Machine-learning estimates, not calculations

Q: What does ML-predicted HSE06 give for interstitial Co next to interstitial F in silicon?
A: The complex binding energy for total charge 0 is 0.95 eV.

Task: estimate the estimated HSE06 result for interstitial F next to interstitial Ni in alpha-GaN.
Answer: binding energy (positive if they attract) (F_i(-1) + Ni_i(0) → F_i–Ni_i(-1)) 0.43 eV

Task: estimate the estimated HSE06 result for Ag on Si's site next to interstitial O in 4H-SiC.
Answer: binding energy (attraction positive) for Ag_Si(-2) + O_i(0) → Ag_Si–O_i(-2) 0.74 eV

Task: estimate the ML-HSE06 result for Hf on Zr's site next to interstitial K in monoclinic ZrO2.
Answer: binding energy for Hf_Zr(0) + K_i(+1) → Hf_Zr–K_i(+1) 0.05 eV

Q: What does ML-predicted HSE06 give for the nearest-neighbour pair of interstitial H and an interstitial Be atom in zinc-blende ZnSe?
A: The binding energy in the neutral charge state is 2.34 eV.

Q: What does estimated HSE06 give for the La_Hf-V_Hf complex in HfO2 (Pca21)?
A: The pair binding energy (La_Hf(-1) + v_Hf(-2) → La_Hf–v_Hf(-3)) is 0.44 eV.

Q: What does ML-estimated HSE06 give for a complex of zinc at a germanium site and a hydrogen interstitial in quartz-type GeO2?
A: The binding energy for E_F pinned at the conduction band's bottom is 1.14 eV.

Task: estimate the estimated HSE06 result for a complex of the Mg_Ga substitutional defect and Sc occupying one Ga site at nearest-neighbour separation in ZB GaAs.
Answer: binding energy evaluated at the conduction band's bottom 0 eV

Task: estimate the ML-HSE06 result for the In_Mo-N_S pair in 2H-MoS2 (P63/mmc).
Answer: binding energy in the neutral charge state 0.26 eV

Task: estimate the ML-HSE06 result for substitutional indium on the silicon sublattice next to substitutional nitrogen on the silicon sublattice in zinc-blende SiGe (F-43m) (an ordered alloy).
Answer: energy released by the reaction In_Si(-1) + N_Si(-1) → In_Si–N_Si(-2) 0.07 eV

Q: What does surrogate HSE06 give for a nearest-neighbor pair of Ta on the Sn site and Cl at an O site in rutile SnO2?
A: The binding energy for all-neutral constituents is -0.48 eV.

Q: What does ML-estimated HSE06 give for Be at an interstitial site in the first coordination shell of Mg at a site normally held by In in bixbyite In2O3?
A: The binding energy associated with Mg_In(-1) + Be_i(+2) → Mg_In–Be_i(+1) is 1.3 eV.

Q: What does ML-estimated HSE06 give for an extra, interstitial Fe atom beside a N atom occupying an Al site in wurtzite AlN?
A: The binding energy in the neutral charge state is 3.69 eV.

Q: What does surrogate HSE06 give for Mo occupying one Ga site in the first coordination shell of a single H interstitial in β-Ga2O3 (C2/m)?
A: The binding energy of the pair in charge state +2 is -0.32 eV.

Task: estimate the ML-estimated HSE06 result for Nb on La's site next to interstitial O in hexagonal La2O3.
Answer: binding energy with pair and constituents neutral 4.18 eV

Q: What does ML-HSE06 give for La on the Be sublattice immediately neighbouring the Lu-on-Be substitution in wurtzite BeO?
A: The binding energy of the complex formed via La_Be(-1) + Lu_Be(-1) → La_Be–Lu_Be(-2) is 1.55 eV.

Q: What does ML-HSE06 give for zinc replacing a silicon atom beside boron in place of one silicon atom in beta-Si3N4 (P63/m)?
A: The binding energy for B_Si(0) + Zn_Si(0) → B_Si–Zn_Si(0) is 0.69 eV.

Q: What does ML-predicted HSE06 give for a complex of Al replacing a B atom and an O atom occupying a N site in h-BN?
A: The binding energy at E_F = mid-gap is 1.15 eV.

Q: What does surrogate HSE06 give for the Cl_O-K_i complex in bixbyite Y2O3?
A: The E_B (neutral) is 0.7 eV.

Task: estimate the ML-estimated HSE06 result for the Sr_Si-V_Si pair in quartz (SiO2) (P3221).
Answer: energy released by the reaction Sr_Si(+2) + v_Si(0) → Sr_Si–v_Si(+2) 4.59 eV

Q: What does ML-estimated HSE06 give for C at a site normally held by Mg immediately neighbouring the Sn-on-Mg substitution in rock-salt MgO?
A: The binding energy (attraction positive) for C_Mg(-3) + Sn_Mg(-1) → C_Mg–Sn_Mg(-4) is 2.7 eV.

Task: estimate the ML-estimated HSE06 result for substitutional Cl on the S sublattice paired with Na substituting for W in 2H-WS2 (P63/mmc).
Answer: pair binding energy for a Fermi level at the valence band's top 1.58 eV

Task: estimate the estimated HSE06 result for the Ba-on-Al substitution next to one Re atom in place of a host Al atom in alpha-Al2O3.
Answer: pair binding energy at total charge +1 1.28 eV

Q: What does surrogate HSE06 give for Ca substituting for Zn as a nearest neighbour of an interstitial F atom in wurtzite ZnO (P63mc)?
A: The binding energy evaluated at the valence band's top is 0.4 eV.

Q: What does ML-predicted HSE06 give for the V_C defect with one Cl atom in an interstitial position as its nearest neighbour in diamond?
A: The binding energy (positive if they attract) (between neutral defects) is 8.35 eV.

Task: estimate the estimated HSE06 result for the C_Cu-N_i pair in Cu2O (Pn-3m).
Answer: binding energy (positive if they attract) (C_Cu(+1) + N_i(0) → C_Cu–N_i(+1)) 1.9 eV

Task: estimate the surrogate HSE06 result for the 1NN complex of substitutional Zn on the Ga site with interstitial Be in InGaZnO4 (P2/m) (an ordered alloy).
Answer: binding energy with pair and constituents neutral 3.54 eV

Task: estimate the estimated HSE06 result for a beryllium atom occupying a silicon site next to rhenium replacing a silicon atom in hafnon, HfSiO4.
Answer: fixed-charge binding energy (q = -2) 0.17 eV

Q: What does surrogate HSE06 give for Sb substituting for Ga with Y occupying one In site as its nearest neighbour in CuAu-type InGaAs2 (an ordered alloy)?
A: The binding energy of the pair in charge state +2 is -0.02 eV.

Q: What does ML-HSE06 give for substitutional Cl on the O site and the Mg_Sr substitutional defect on neighbouring sites in tetragonal SrTiO3?
A: The charge-neutral pair binding energy is 0.27 eV.

Task: estimate the ML-HSE06 result for Mg occupying one Zr site as a nearest neighbour of Cu occupying one Si site in zircon, ZrSiO4.
Answer: pair binding energy for a Fermi level at mid-gap -0.95 eV

Q: What does ML-predicted HSE06 give for Nb replacing a Ti atom beside a Cl_O substitution in anatase TiO2 (I41/amd)?
A: The binding energy (positive if they attract) (Cl_O(+3) + Nb_Ti(+1) → Cl_O–Nb_Ti(+4)) is -0.41 eV.